Q: What does ML-r²SCAN give for hexagonal ZnNa2Ge in P63/mmc, no. 194?
A: The absorptive part ε2 of the complex permittivity for 633 nm light is 14.3.

Task: estimate the ML-r²SCAN result for tetragonal Al3Ta4Sc in I4/mcm, no. 140.
Answer: cohesion energy 6.08 eV/atom

Task: estimate the ML-r²SCAN result for monoclinic LiP3O8 in C2/m, no. 12.
Answer: cohesion energy 5.10 eV/atom

Task: estimate the ML-r²SCAN result for monoclinic W4ReCu2VMg4O24 in Cc, no. 9.
Answer: maximum phonon gap 50 cm⁻¹

Q: What does ML-r2SCAN+U give for Cu4Hg15O19 in P1?
A: The volume per atom is 15.9 Å³/atom.

Q: What does ML-HSE give for monoclinic Pr2SrO4 in C2/c, no. 15 (remark: 4f levels left out)?
A: The estimated Eg (direct) is 5.10 eV.

Task: estimate the ML-r2SCAN+rVV10 result for orthorhombic C18H12FCu2Br4O2 in Ama2, no. 40.
Answer: dE_g/dP -19 meV/GPa

Q: What does ML-r²SCAN give for orthorhombic PtRhCoNb in Pmmm, no. 47?
A: The Debye temperature (ΘD) is 434 K.